Surrogate-model predictions

Within surrogate HSE06, a F atom at an interstitial site beside Nb at an Al site in α-Al2O3 is found to have an energy lowering upon pairing, Nb_Al(+1) + F_i(-1) → Nb_Al–F_i(0) of 1.05 eV.
Substitutional Ag on the Hf site and one La atom in place of a host Hf atom on neighbouring sites in baddeleyite-type HfO2 was studied in estimated HSE06, where its neutral binding energy equals 1.08 eV.
Within ML-estimated HSE06, Sb substituting for Ga beside F at a N site in wurtzite GaN is found to have a binding energy (positive if they attract) (between neutral defects) of 1.75 eV.
Within ML-HSE06, one Co atom in an interstitial position immediately neighbouring Be occupying one Si site in 4H-SiC is found to have a binding energy, neutral complex from neutral partners of 4.78 eV.
Ga substituting for Si paired with Ga on the Si sublattice at nearest-neighbour distance in β-Si3N4 was studied in ML-estimated HSE06, where its equilibrium binding energy at the conduction band's bottom equals -0.73 eV.
Within ML-HSE06, Be on In's site next to interstitial F in bixbyite In2O3 [Ia-3] is found to have a binding energy for Be_In(-1) + F_i(-1) → Be_In–F_i(-2) of -0.22 eV.